# Predictions of a model fitted to DFT for known or invented materials

[ML-r2SCAN+rVV10] rock salt-structured NaCl (110) with an Ag (001) overlayer (remark: this method failed a lab check): work of adhesion W_ad (at most 2γ_metal) = 0.474 J/m2
[ML-r2SCAN+rVV10] B-terminated aluminium diboride-structured ScB₂ (11−21) with a NiAl (110) overlayer (remark: this method failed a lab check): work of adhesion W_ad (at most 2γ_metal) = 3.62 J/m2
[ML-r2SCAN+rVV10] Ta-terminated aluminium diboride-structured TaB₂ (0001) with a Sr (111) overlayer (remark: this method failed a lab check): work of adhesion W_ad (at most 2γ_metal) = 0.87 J/m2
[ML-r2SCAN+rVV10] Sr-terminated orthorhombic perovskite-structured SrHfO₃ (101) with a Pd (111) overlayer (remark: this method failed a lab check): work of adhesion W_ad (at most 2γ_metal) = 1.20 J/m2
[ML-r2SCAN+rVV10] Pd(001) on MgB-ended MgB2(10−14) (aluminium diboride structure) (remark: this method failed a lab check): work of adhesion W_ad (at most 2γ_metal) = 3.86 J/m2
[ML-r2SCAN+rVV10] rock salt-structured VN (110) with a Ba (110) overlayer (remark: this method failed a lab check): work of adhesion W_ad (at most 2γ_metal) = 0.80 J/m2
[ML-r2SCAN+rVV10] S-terminated 211 MAX-structured Ti₂SC (0001) with a Tl (0001) overlayer (remark: this method failed a lab check): work of adhesion W_ad (at most 2γ_metal) = 0.95 J/m2
[ML-r2SCAN+rVV10] Ru-terminated caesium chloride-structured RuSi (111) with a Mg (0001) overlayer (remark: this method failed a lab check): work of adhesion W_ad (at most 2γ_metal) = 1.31 J/m2
[ML-r2SCAN+rVV10] CuZn(110) on MoB(110) (α-MoB structure) (remark: this method failed a lab check): work of adhesion W_ad (at most 2γ_metal) = 3.17 J/m2
[ML-r2SCAN+rVV10] B-terminated aluminium diboride-structured HfB₂ (0001) with a Cu₃Au (111) overlayer (remark: this method failed a lab check): work of adhesion W_ad (at most 2γ_metal) = 3.33 J/m2
[ML-r2SCAN+rVV10] fluorite-structured CeO₂ (110) with a Ni (001) overlayer (remark: this method failed a lab check): work of adhesion W_ad (at most 2γ_metal) = 2.03 J/m2
[ML-r2SCAN+rVV10] monoclinic tungsten trioxide-structured WO₃ (010) with a Mo (110) overlayer (remark: this method failed a lab check): work of adhesion W_ad (at most 2γ_metal) = 1.71 J/m2
[ML-r2SCAN+rVV10] baryte-structured BaSO₄ (100) with a RuAl (110) overlayer (remark: this method failed a lab check): work of adhesion W_ad (at most 2γ_metal) = 0.58 J/m2
[ML-r2SCAN+rVV10] calcium hexaboride-structured YB₆ (111) with a Fe (110) overlayer (remark: this method failed a lab check): work of adhesion W_ad (at most 2γ_metal) = 3.13 J/m2
[ML-r2SCAN+rVV10] TiO₂ (110) (rutile type) with a Mg (0001) overlayer (remark: this method failed a lab check): work of adhesion W_ad (at most 2γ_metal) = 1.39 J/m2
[ML-r2SCAN+rVV10] V-terminated A15-structured V₃Si (001) with a Cr (110) overlayer (remark: this method failed a lab check): work of adhesion W_ad (at most 2γ_metal) = 4.20 J/m2